Rough figures, taken from calculations and perturbed at random.

For aluminum containing dissolved phosphorus at 800 kelvin, approximate r2SCAN meta-GGA gives the GB segregation free energy as -0.50 eV.
For Li as an interstitial at the interface of Si on Si0.75Ge0.25(001) (1.66×10¹⁴ per cm²) (remark: the alloy is an ordered stand-in), approximate HSE06 hybrid DFT gives the interface segregation energy with respect to a bulk-like site in Si0.75Ge0.25 as 0.0 eV.
For B in Ta at 550 K, approximate r2SCAN meta-GGA gives the GB segregation free energy as about -3.1 eV.
When Mg_Ti–Nb_Ti in rutile (titanium(IV) oxide) (remark: sensitive to the host's soft mode) is treated with approximate HSE06 hybrid DFT, the binding energy (neutral pair from neutral constituents, > 0 is attractive) is 2.6 eV.
The ΔE_v (BiTeI relative to GaTe) obtained with approximate r2SCAN+rVV10 with HSE06 band edges for the 2D heterostructure GaTe/BiTeI (remark: this method failed a lab check: barrier for holes) is -0.80 eV.
Method: approximate HSE06 hybrid DFT; property: (8+/7+) level's depth below the conduction band minimum; structure: C on O's site next to W on Hf's site in monoclinic HfO2 (P21/c) (remark: the host may rearrange around C_O–W_Hf(+8); C_O–W_Hf(+8) may not be converged; the host may rearrange around C_O–W_Hf(+7); C_O–W_Hf(+7) may not be converged; C_O–W_Hf can rearrange into a lower defect); value: about 4.37 eV.
